Neural-network predictions for possibly hypothetical materials.

We ran ML-DFT (r2SCAN) on the (001) surface of B7BiO12 (space group P-1) (from the bulk band edges) and found that its VBM depth below vacuum is 6.82 eV.
We ran ML-hybrid DFT (HSE06) on the (001) surface of NaTh2B3N6 (space group C2/c) (from the bulk band edges) and found that its VBM depth below vacuum is 4.00 eV.
When the (110) surface plane of SrF2 (strontium fluoride) (space group Fm-3m) (from the bulk band edges) is calculated with ML-DFT (r2SCAN), the VBM depth below vacuum is 7.57 eV.
When the (101) surface plane of Sr3Fe2O6 (strontium iron oxide) (space group I4/mmm) (from the bulk band edges) is calculated with ML-r2SCAN+U, the VBM depth below vacuum is 4.60 eV.
When the (110) Ni2Ti2P2S11 surface (space group Cmc2_1) (from the bulk band edges) is calculated with ML-r2SCAN+rVV10, the VBM depth below vacuum is 5.93 eV.
When the (110) Zn4Fe2GePbO10 surface (space group C2/c) (from the bulk band edges) is calculated with ML-r2SCAN+U, the VBM depth below vacuum is 5.65 eV.
When the (131) surface plane of In3GaCu2O8 (indium gallium copper oxide) (space group Cmce) (from the bulk band edges) is calculated with ML-DFT (r2SCAN), the VBM depth below vacuum is 5.95 eV.
When the (110) Ca2ZrTiSi2O10 surface (space group P-1) (from the bulk band edges) is calculated with ML-DFT (r2SCAN), the VBM depth below vacuum is 7.39 eV.
We ran ML-hybrid DFT (HSE06) on the (11-26) surface of CPN3 (space group R-3m) (from the bulk band edges) and found that its VBM depth below vacuum is 7.63 eV.
When the (10-10) surface plane of BaIn4O7 (barium indium oxide) (space group P6_3/m) (from the bulk band edges) is calculated with ML-r2SCAN+U, the VBM depth below vacuum is 5.95 eV.
We ran ML-hybrid DFT (HSE06) on the (001) RuSiO4 surface (space group Pmma) (from the bulk band edges) and found that its VBM depth below vacuum is 8.16 eV.
When the (11-23) ordered In0.25Al0.75S surface (space group P6_3/mmc) (from the bulk band edges) is calculated with ML-hybrid DFT (HSE06), the VBM depth below vacuum is 5.87 eV.
When the (0001) surface of Ba2NiIrO6 (space group R-3m) (from the bulk band edges) is calculated with ML-hybrid DFT (HSE06), the VBM depth below vacuum is 4.83 eV.
When the (101) surface plane of Ca3Fe2O6 (calcium iron oxide) (space group I4/mmm) (from the bulk band edges) is calculated with ML-DFT (r2SCAN), the VBM depth below vacuum is 4.67 eV.
We ran ML-r2SCAN+U on the (10-10) surface plane of RbFeO2 (rubidium iron oxide) (space group P6_322) (from the bulk band edges) and found that its VBM depth below vacuum is 4.48 eV.
We ran ML-r2SCAN+U on the (241) CoMnSeO6 surface (space group C2/c) (from the bulk band edges) and found that its VBM depth below vacuum is 7.06 eV.
We ran ML-hybrid DFT (HSE06) on the (100) surface plane of BaIn2Sb4 (barium indium antimonide) (space group Pnma) (from the bulk band edges) and found that its VBM depth below vacuum is 3.86 eV.
We ran ML-hybrid DFT (HSE06) on the (112) surface plane of Sr2MnAl2Si3O12(OH) (space group P2_1/m) (from the bulk band edges) and found that its VBM depth below vacuum is 7.12 eV.
We ran ML-hybrid DFT (HSE06) on the (10-2) C14H18O2 surface (space group P-1) (from the bulk band edges) and found that its VBM depth below vacuum is 5.77 eV.
We ran ML-r2SCAN+rVV10 on the (001) surface of Cs2SnSe4 (space group C2/m) (from the bulk band edges) and found that its VBM depth below vacuum is 4.71 eV.
When the (110) surface of NbAlO4 (space group I41/amd) (from the bulk band edges) is calculated with ML-hybrid DFT (HSE06), the VBM depth below vacuum is 8.89 eV.
When the (101) surface of SrCaC2O6 (space group Pnma) (from the bulk band edges) is calculated with ML-hybrid DFT (HSE06), the VBM depth below vacuum is 7.00 eV.
We ran ML-DFT (r2SCAN) on the (110) surface plane of Ba2HfF8 (barium hafnium fluoride) (space group C2/m) (from the bulk band edges) and found that its VBM depth below vacuum is 7.79 eV.
We ran ML-hybrid DFT (HSE06) on the (001) BaB2O4 surface (space group Pbcn) (from the bulk band edges) and found that its VBM depth below vacuum is 6.75 eV.
We ran ML-hybrid DFT (HSE06) on the (104) HoInTeS3 surface (space group P4/mmm) (from the bulk band edges) (remark: 4f levels left out) and found that its VBM depth below vacuum is 5.37 eV.
We ran ML-r2SCAN+rVV10 on the (10-11) surface plane of Ba3V2O8 (barium vanadium oxide) (space group R-3m) (from the bulk band edges) and found that its VBM depth below vacuum is 4.96 eV.
We ran ML-DFT (r2SCAN) on the (001) surface plane of Zn3BeAl8O16 (zinc beryllium aluminum oxide) (space group P-4m2) (from the bulk band edges) and found that its VBM depth below vacuum is 6.53 eV.
When the (12-2) surface of LiMgAlP2 (space group P21/c) (from the bulk band edges) is calculated with ML-hybrid DFT (HSE06), the VBM depth below vacuum is 4.91 eV.
When the (100) Ca2NiSi2O7 surface (space group P-42_1m) (from the bulk band edges) is calculated with ML-r2SCAN+U, the VBM depth below vacuum is 6.70 eV.
We ran ML-hybrid DFT (HSE06) on the (001) surface plane of CrNbO4 (chromium niobium oxide) (space group C2/m) (from the bulk band edges) and found that its VBM depth below vacuum is 7.14 eV.
When the (001) Ca4OF6 surface (space group P4_2/nmc) (from the bulk band edges) is calculated with ML-DFT (r2SCAN), the VBM depth below vacuum is 6.17 eV.
When the (001) surface plane of CuTiO3 (copper titanium oxide) (space group C2/m) (from the bulk band edges) is calculated with ML-hybrid DFT (HSE06), the VBM depth below vacuum is 7.36 eV.